Compound; Space group; Case; Functional; Remark; Result
Ru(0001)/LaScO3(010); -; -; ML-r2SCAN+rVV10 with HSE06 band edges; -; Schottky barrier height for electrons 3.04 eV
1L GaS/Tl(10-10) interface; -; -; ML-r2SCAN+rVV10; -; work of separation without relaxation 0.29 J/m^2
1L MoSSe (S side down)/Ni(100) interface; -; -; ML-r2SCAN+rVV10 with HSE06 band edges; this method failed a lab check; Schottky barrier height for electrons 0.68 eV
AcBi2O4Br; P4/mmm; -; ML-r2SCAN; -; E_f -2.12 eV per atom
Mg2Zn2CdGaSn3Ge; P-4m2; -; ML-r2SCAN; -; Drude plasma frequency 5.66 eV
rhombohedral Ni3Se2(01-12) deposited on cubic YMg(100); -; -; ML-r2SCAN+rVV10; this method failed a lab check; work of separation 3.29 J/m^2
AgAuF7; Imma; -; ML-r2SCAN+rVV10; -; E_f -1.12 eV per atom
KNaCr4S8; F-43m; (1 1 0) surface plane; ML-r2SCAN; -; work function Φ 4.93 eV